Task: estimate the ML-DFT (r2SCAN) result for a crystalline W3HfN4 gate on a-Al2O3, interfacial oxygen 7 nm⁻² (remark: a learned potential made the glass).
Answer: ideal work of separation with unrelaxed surfaces 3.40 J/m²

Q: What does an ML model of a dielectric-dependent hybrid + SOC give for the junction between Sr0.5Ca0.5TiO3 and LaAl0.5Y0.5O3 (substrate: SrTiO3(001)) (remark: this method failed a lab check)?
A: The ΔEv (first layer relative to the second layer) is 0.30 eV.

Task: estimate the ML-HSE06 on a learned potential's paths result for aluminum diffusing interstitially in ordered AlSb0.25P0.75 (P-43m, no. 215) (ion charge: 3, path: the easiest).
Answer: activation energy for migration 1.00 eV

Task: estimate the ML-DFT (r2SCAN) result for the (111) facet of OsSb2 (C2/m, no. 12).
Answer: E_vac − EF 4.62 eV